Formula & Space group & System & Theory & Remark & Result \\
\hline
AlAs$_{0.625}$P$_{0.1875}$Sb$_{0.1875}$/AlAs$_{0.5}$P$_{0.5}$ heterojunction grown on Si(001) & - & - & ML-HSE06 + spin-orbit coupling & this method failed a lab check & hole barrier from the first layer into the second 0.6 eV \\
CuP2Se & Pbca & I on Se's site & ML-r2SCAN+rVV10 with HSE06 band edges & further charges may be stable & transition level above valence band (0/-1) 0.9 eV \\
InAs$_{0.0625}$P$_{0.9375}$/In$_{0.6875}$Ga$_{0.3125}$As$_{0.5625}$P$_{0.4375}$ heterojunction grown on InP(001) & - & - & ML-HSE06 + spin-orbit coupling & this method failed a lab check & electron barrier from the first layer into the second -0.2 eV \\
YMo$_{6}$S$_{8}$ & #148 & (10$\bar{1}$4) surface & ML-DFT-r2SCAN & - & work function 5.1 eV \\
C$_{17}$PN$_{18}$ & #187 & - & ML-HSE06+D3 & - & formation energy 0.3 eV/atom \\
Al$_{3}$GaNi$_{6}$Rh$_{2}$ & #6 & - & ML-DFT-r2SCAN & - & estimated band gap 0.0 eV \\
Nb$_{3}$V$_{2}$Ge$_{6}$ & #59 & - & ML-DFT-r2SCAN & - & plasma frequency 2.4 eV \\
diamond (100) covered by Zr$_{5}$Si$_{3}$ & - & - & ML-r2SCAN with HSE06 band edges & this method failed a lab check & electron barrier 4.0 eV \\
Ti$_{2}$InC & #139 & - & ML-r2SCAN+rVV10 & - & shear modulus 94 GPa \\
amorphous As73La21Y6 oxide & - & - & an ML model of a learned potential & - & density 4.3 g/cm³ \\
HfTa$_{5}$Ti$_{15}$P$_{3}$C$_{18}$ & #1 & - & ML-DFT-r2SCAN & without LO-TO splitting & highest zone-center phonon 749 cm-1 \\
a-Si-Te-O (cation ratio Si:Te = 79:21) & - & - & ML-r2SCAN with HSE06's shift & a learned potential made the glass; this method failed a lab check & estimated Tauc gap 4.4 eV \\